Task: estimate the ML-r²SCAN result for pyrochlore Mn2Dy2O7 (remark: 4f moments left out).
Answer: Js 0.58 T

Task: estimate the ML-r²SCAN result for Y4Sc17Ga2Se13O6 in R-3m.
Answer: C_abs/V of a small sphere in water (700–1350 nm) 11 μm²/μm³